Estimated by a model fitted to DFT

Task: estimate the estimated r2SCAN+rVV10 result for PbTe (100) grown on SrMg₂Bi₂ (101̄1).
Answer: work of separation W_sep 0.65 J m⁻²

Q: What does estimated r2SCAN+rVV10 give for Ni₃Sn₄ (001) grown on tetragonal BaTiO₃ (100) (remark: this method failed a lab check: work of separation)?
A: The work of separation W_sep is 1.37 J m⁻².

Q: What does estimated r2SCAN+rVV10 give for Re (101̄0) grown on Ta₂Si (101)?
A: The work of separation W_sep is 5.13 J m⁻².

Task: estimate the estimated r2SCAN+rVV10 result for Ir (111) in contact with MgB₂ (101̄1) (aluminium diboride type) (remark: this method has passed no lab check, and failed one on pairs that react).
Answer: work of separation W_sep 3.91 J m⁻²

Task: estimate the estimated r2SCAN+rVV10 result for HoRh (111) grown on Li₃Sb (111) (remark: this method failed a lab check: work of separation).
Answer: work of separation W_sep 1.86 J m⁻²

Task: estimate the estimated r2SCAN+rVV10 result for Fm-3m Co2MnGa(110) on Pm-3m HfRu(110).
Answer: work of separation W_sep 4.4 J m⁻²

Task: estimate the estimated r2SCAN+rVV10 result for MnPt (110) grown on Ga₄GeO₈ (001) (remark: this method failed a lab check: work of separation).
Answer: work of separation W_sep 1.83 J m⁻²

Task: estimate the estimated r2SCAN+rVV10 result for Pt3Sn(111) on HfGeO4(001) (scheelite structure) (remark: this method failed a lab check: a work of adhesion's change between two substrates).
Answer: work of separation W_sep 0.81 J m⁻²

Task: estimate the estimated r2SCAN+rVV10 result for Ti (101̄0) grown on Sb₂Te₂Se (0001) (remark: this method failed a lab check: work of separation).
Answer: work of separation W_sep 2.73 J m⁻²

Q: What does estimated r2SCAN+rVV10 give for WC (101̄1) grown on BiOBr (001) (remark: this method failed a lab check: work of separation)?
A: The work of separation W_sep is 0.91 J m⁻².

Task: estimate the estimated r2SCAN+rVV10 result for Pm-3n Mo3Ga(110) on Fm-3m NaBr(100) (remark: this method failed a lab check: work of separation).
Answer: work of separation W_sep 0.98 J m⁻²

Q: What does estimated r2SCAN+rVV10 give for Pd₂Si (0001) grown on TmIn₃ (110)?
A: The work of separation W_sep is 2.45 J m⁻².

Q: What does estimated r2SCAN+rVV10 give for P6/mmm TaB2(10-11) on Pm-3m ZrIr3(100)?
A: The work of separation W_sep is 5.17 J m⁻².

Q: What does estimated r2SCAN+rVV10 give for Fm-3m HfN(100) on Fm-3m Cu(110)?
A: The work of separation W_sep is 2.34 J m⁻².

Q: What does estimated r2SCAN+rVV10 give for Al (111) in contact with PdSi (011) (MnP type) (remark: this method has passed no lab check, and failed one on pairs that react)?
A: The work of separation W_sep is 2.12 J m⁻².

Task: estimate the estimated r2SCAN+rVV10 result for Pmmn Ag3Sn(100) on Pnma Cr3C(010).
Answer: work of separation W_sep 3.32 J m⁻²

Q: What does estimated r2SCAN+rVV10 give for P-421c Pd4Se(100) on I41md NbAs(001)?
A: The work of separation W_sep is 4.38 J m⁻².

Task: estimate the estimated r2SCAN+rVV10 result for Mo₃Ga (110) grown on HoRh (110).
Answer: work of separation W_sep 3.81 J m⁻²

Task: estimate the estimated r2SCAN+rVV10 result for I41md TaP(101) on I41/amd TiO2(101) (remark: this method failed a lab check: work of separation).
Answer: work of separation W_sep 0.96 J m⁻²

Q: What does estimated r2SCAN+rVV10 give for Ce (001) in contact with CaZrO₃ (001) (orthorhombic perovskite type) (remark: this method failed a lab check: a work of adhesion's change between two substrates)?
A: The work of separation W_sep is 1.62 J m⁻².

Q: What does estimated r2SCAN+rVV10 give for TmIn₃ (100) grown on Ti₃AlC (100)?
A: The work of separation W_sep is 2.61 J m⁻².

Q: What does estimated r2SCAN+rVV10 give for Ce (001) in contact with Al₂SiO₅ (001) (andalusite type) (remark: this method failed a lab check: a work of adhesion's change between two substrates)?
A: The work of separation W_sep is 2.06 J m⁻².

Q: What does estimated r2SCAN+rVV10 give for ScNiSb (110) grown on cubic CdS (110)?
A: The work of separation W_sep is 1.91 J m⁻².

Q: What does estimated r2SCAN+rVV10 give for WTe₂ (001) grown on cubic GeTe (111) (remark: this method failed a lab check: work of separation)?
A: The work of separation W_sep is 0.3 J m⁻².